# Learned estimates of DFT results for possibly hypothetical materials

We ran ML-r²SCAN+rVV10 on CsTb5S8 (C2/m, no. 12) and found that its Pugh ratio (K/G) is 1.91.